Values estimated by a neural network (not calculations):

Within ML-r²SCAN+rVV10, Cl2K4O in I4/m is found to have a bulk modulus of 19 GPa.